Wherever a method is named below, the value is a machine-learned estimate of what it would give, not a calculation or measurement. Some random noise has been added.

Surrogate DFT-r2SCAN puts the interfacial segregation energy for the ZrGe2/Ge (111) heterointerface hosting substitutional bismuth (remark: an idealized interface) at -1.25 eV.
Density functional theory with surrogate DFT-r2SCAN puts the solute segregation energy (energy with the dopant at its preferred interface site less that with it in the semiconductor) for interstitial zirconium at an interface site in the a-Hf0.5Zr0.5O1.45N0.36/Si (001) stack (remark: an idealized interface; a learned potential made the glass) at -4.1 eV.
Based on surrogate DFT-HSE06, the pair binding energy (neutral defects, > 0 is attractive) for the Ti_Zr-S_i complex in monoclinic zirconium dioxide (P2_1/c) is estimated at about 0.9 eV.
The surrogate DFT-HSE06 data give the binding energy (positive if they attract) (between neutral defects) for the Zn_{i}–Vac_{Ga} pair in CuAu-I ordered In0.5Ga0.5As (P-4m2, no. 115, ordered alloy structure) as 3.79 eV.
For reference, the surrogate DFT-HSE06 binding energy (positive if they attract) (between neutral defects) for a Na-on-Si substitution complexed with interstitial Ru (Na_{Si}–Ru_{i}) in 3C-SiC (No. 216) is 2.7 eV.
Q: What is the surrogate DFT-HSE06 complex binding energy (positive if bound) for neutral pair from neutral constituents for a defect pair of a Fe-on-Si substitution and a Sb-on-Si substitution in zincblende SiGe (#216, an ordered alloy)? A: 1.76 eV.
